Surrogate-model predictions

Within surrogate r²SCAN, Pd_{i} diffusion in α-quartz SiO2 (charge state +2) is found to have a migration barrier of 0.58 eV. Within surrogate r²SCAN, Bi_{i} diffusion in ZnTe (charge state -1) is found to have a migration barrier of 0.96 eV. Within ML-r²SCAN, In migration by the interstitial mechanism in SiC (space group F-43m) (3C, charge 0) is found to have a migration barrier of 2.11 eV. Within ML-estimated HSE, Se migration by the vacancy mechanism in Al2O3 (space group R-3c) (corundum, on O's site, paired with a vacancy of O, charge 0) is found to have a migration barrier of 4.82 eV. Pt_{i} diffusion in tetragonal ZrO2 (charge state +4) was studied in ML-HSE, where its migration barrier equals 2.4 eV. Within ML-predicted HSE, migration of the Te_{O}–V_{O} pair in MgO (charge state +1) is found to have a migration barrier of 4.02 eV. Sn_{i} diffusion in cuprite Cu2O (charge state +2) was studied in ML-estimated r²SCAN, where its migration barrier equals 0.6 eV. Hf migration by the vacancy mechanism in CaF2 (space group Fm-3m) (fluorite-type, on Ca's site, paired with a vacancy of Ca, charge 0) was studied in ML-estimated HSE, where its migration barrier equals 2.97 eV. Within estimated r²SCAN, migration of the Cl_{O}–V_{O} pair in bixbyite Sc2O3 (charge state +1) is found to have a migration barrier of 3.57 eV. Within surrogate r²SCAN, W migration by the interstitial mechanism in GaSb (space group F-43m) (zinc-blende, charge +2) is found to have a migration barrier of 1.03 eV. Within estimated r²SCAN, migration of the P_{O}–V_{O} pair in wurtzite BeO (charge state +1) is found to have a migration barrier of 3 eV. N_{i} diffusion in orthorhombic YF3 (charge state +1) was studied in ML-estimated r²SCAN, where its migration barrier equals 1 eV. Migration of the Sr_{In}–V_{In} pair in bixbyite In2O3 (charge state -4) was studied in ML-HSE, where its migration barrier equals 2.36 eV. Migration of the Nb_{Ti}–V_{Ti} pair in rocksalt TiC was studied in surrogate r²SCAN, where its migration barrier equals 5.33 eV.